According to ML-r2SCAN, the Mg-Sc-Nb-Cu compound Mg9Sc8Nb4Cu3 (P42/nmc) has a shear modulus of 33.1 GPa.